Estimates for ideal, clean interfaces

Y2Si2O7 (110) covered by NiAl (110) / ML-r2SCAN+rVV10 (remark: this method failed a lab check: a work of adhesion's change between two substrates) / interfacial work of separation: 1 J m⁻²
CdP2 (110) [Pna2_1] deposited on HfZrO4 (102) [P2_1] [ferroelectric hafnia (210)] / ML-r2SCAN+rVV10 / interfacial work of separation: 1.1 J m⁻²
LaGa2 (0001) [P6/mmm] deposited on TiRu (111) [Pm-3m] / ML-r2SCAN+rVV10 / interfacial work of separation: 4.4 J m⁻²
K2PdCl4 (100) [P4/mmm] deposited on LaNbO4 (22-1) [C2/c] / ML-r2SCAN+rVV10 / interfacial work of separation: 0.4 J m⁻²
CuTe (001) [Pmmn] deposited on VNi3 (112) [I4/mmm] / ML-r2SCAN+rVV10 / interfacial work of separation: 1.7 J m⁻²
I-43d Cu15Si4(110) on R-3m CsICl2(11-20) / ML-r2SCAN+rVV10 (remark: this method failed a lab check: work of separation) / interfacial work of separation: 1.4 J m⁻²
Co2Si (101) [Pnma] deposited on WS2 (0001) [P6_3/mmc] / ML-r2SCAN+rVV10 (remark: this method failed a lab check: work of separation) / interfacial work of separation: 1.4 J m⁻²
I4/m Zr5Te4(100) on Cmmm Ta5B6(010) / ML-r2SCAN+rVV10 / interfacial work of separation: 2.3 J m⁻²
CrSb (10-10) [P6_3/mmc] deposited on Li2Te (110) [Fm-3m] / ML-r2SCAN+rVV10 (remark: this method failed a lab check: work of separation) / interfacial work of separation: 0.4 J m⁻²
K2MgH4 (001) [I4/mmm] deposited on Al5C3N (0001) [P6_3/mmc] / ML-r2SCAN+rVV10 / interfacial work of separation: 0.4 J m⁻²
IrO2 (101) [P4_2/mnm] deposited on Cu3Sn (021) [Pmmn] / ML-r2SCAN+rVV10 / interfacial work of separation: 1.9 J m⁻²
Pt-terminated PtCoO2 (0001) covered by Mg (0001) / ML-r2SCAN+rVV10 (remark: this method has passed no lab check, and failed one on pairs that react) / interfacial work of separation: 4.4 J m⁻²
ZrW2 (110) [Fd-3m] deposited on Pt3Si (10-1) [C2/m] / ML-r2SCAN+rVV10 / interfacial work of separation: 5.5 J m⁻²
Ta2C (01-11) [P-3m1] deposited on BaTe2 (101) [I4/mcm] / ML-r2SCAN+rVV10 (remark: this method failed a lab check: work of separation) / interfacial work of separation: 2.2 J m⁻²
Pb (100) [Fm-3m] deposited on VH2 (111) [Fm-3m] / ML-r2SCAN+rVV10 / interfacial work of separation: 1 J m⁻²
HfTe2 (0001) [P-3m1] deposited on NiB (010) [Cmcm] / ML-r2SCAN+rVV10 / interfacial work of separation: 0.7 J m⁻²